Estimates, from a fitted model

CrPW2Se10 is associated with an ML-estimated melting temperature of 1029 K. Ag3AlP2O8 is associated with an ML-estimated melting temperature of 1012 K. LaK3Br6 is associated with an ML-estimated melting temperature of 913 K. CaCu2 is associated with an ML-estimated melting temperature of 997 K.